Predictions of a model fitted to DFT (not first-principles results).

Q: What does ML-r2SCAN with HSE06 band edges give for O vacancy in CoScO3 (Pnma) (remark: further charges may be stable)?
A: The transition level above valence band (+1/0) is 2.24 eV.